Learned estimates of DFT results (not simulated directly)

ML-r2SCAN+rVV10 run on Pb3Bi2Se2S4 (R-3m) finished: isotropic average of the lattice thermal conductivity tensor at 300 K without isotopic disorder (phonon Boltzmann equation, r2SCAN meta-GGA) = 1.3 W m-1 K-1
ML-r2SCAN+U run on Li4CrMnO6 (C2) finished: electron effective mass m* = 11 m_0
ML-r2SCAN+rVV10 run on Cu2SrGeS3Se (Cm), at a temperature of 300 K finished: isotope-pure lattice thermal conductivity (LTC) = 1.7 W m-1 K-1
ML-r2SCAN+rVV10 run on C10H12MnNi2Y8S2 (P-1) finished: effective mass of a hole (m*h) = 5 m_0
ML-HSE06 run on SiAsTe3 (R-3) finished: ion-clamped dielectric constant = 15
ML-r2SCAN with HSE06's shift run on amorphous Hf65Y20La15 oxide (remark: a learned potential made the glass; this method failed a lab check) finished: predicted optical band gap (Tauc) = 5.5 eV
ML-r2SCAN run on strontium silicon yttrium oxide glass (Si/(Sr+Si+Y) = 0.33, Y/(Sr+Si+Y) = 0.07) (remark: a learned potential made the glass) finished: ΔE_form = -3.2 eV atom⁻¹
ML-r2SCAN run on Ti3Rh5/CdZnTe2 (001) metal-semiconductor junction finished: interfacial energy = 1.0 J/m2
ML-r2SCAN run on NaAg2Tl (1 0 0) surface (Pmma) finished: workfunction = 3.4 eV
ML-r2SCAN+rVV10 run on CaGaAl (P6_3mc) finished: bulk modulus = 56 GPa
ML-r2SCAN+rVV10 with HSE06 band edges run on PbS (100) [Fm-3m]/CdSe (10-10) [P6_3mc] interface finished: valence band offset Ev(film) − Ev(substrate) = 0.9 eV
ML-r2SCAN+U run on YSc2Cr4CuO16 (Pnn2) finished: shear modulus G = 34 GPa
ML-r2SCAN+rVV10 run on I4/mcm Mo5Si3(110) on P-6m2 ZrTe(10-11) (remark: this method failed a lab check) finished: separation work = 3.1 J/m2
ML-HSE06 run on Ca2ScTaO6 (1 0 0) surface (P2_1/m), from the bulk band edges finished: ionisation energy = 6.9 eV
ML-r2SCAN+rVV10 run on Bi (0001)/CuAlO2 (01−12) (remark: this method failed a lab check) finished: ideal work of separation (W_sep) = 0.5 J/m2
ML-r2SCAN+rVV10 run on Na2HgO2 (001) [I4/mmm] on BAs (100) [F-43m] (remark: this method failed a lab check) finished: separation work = 0.9 J/m2
ML-r2SCAN+rVV10 run on zirconium niobium oxide glass (Nb/(Zr+Nb) = 0.41) (remark: a learned potential made the glass) finished: Young's modulus (Y) = 111 GPa
ML-r2SCAN run on hafnium niobium oxide glass (Nb/(Hf+Nb) = 0.36) (remark: a learned potential made the glass) finished: ε(0) = 20
ML-r2SCAN+rVV10 run on La5NbS4 (I4/mmm) finished: Drude plasma frequency = 3.2 eV
ML-r2SCAN run on hafnium yttrium lanthanum silicon oxide glass (Y/(Hf+Y+La+Si) = 0.2, La/(Hf+Y+La+Si) = 0.12, Si/(Hf+Y+La+Si) = 0.07) (remark: a learned potential made the glass) finished: ε(0) = 19
ML-r2SCAN run on Cs4TiCoNi5O14 (1 0 0) surface (P-1) finished: ionisation energy = 3.1 eV
ML-r2SCAN+rVV10 run on Bi2Cr5O18 (P1), (210) surface finished: ionisation energy = 8.2 eV
ML-r2SCAN run on magnesium niobium oxide glass (Nb/(Mg+Nb) = 0.39) (remark: a learned potential made the glass) finished: ε(0) = 17
ML-r2SCAN with HSE06 band edges run on Zn2GeS4 (Pnma), Sb on Ge's site (remark: further charges may be stable) finished: E(0/-) - E_VBM = 2.1 eV